Neural-network predictions for known or invented materials (not first-principles results):

ML-r2SCAN gives crystalline NbTaN2/a-HfO2, interfacial oxygen 2 nm⁻² (remark: a learned potential made the glass) a unrelaxed work of separation of 4.07 J/m².